Machine-learning estimates, not calculations

ML-estimated r2SCAN+rVV10 run on tetragonal titanium hydride (101) grown on PbFCl-type NdSF(001) (remark: this method failed a lab check: work of separation) finished: work of separation = 1 J m⁻²
ML-estimated r2SCAN+rVV10 run on hexagonal zirconium diboride (11-20) grown on titanium dioxide (101) [I41/amd] (remark: this method failed a lab check: work of separation) finished: work of separation = 2.1 J m⁻²
ML-estimated r2SCAN+rVV10 run on rhombohedral nickel subsulfide (10-11) grown on α2-Ti3Al(0001) finished: work of separation = 3.4 J m⁻²
ML-estimated r2SCAN+rVV10 run on hexagonal vanadium diboride (10-12) grown on orthorhombic germanium selenide (100) (remark: this method failed a lab check: work of separation) finished: work of separation = 2 J m⁻²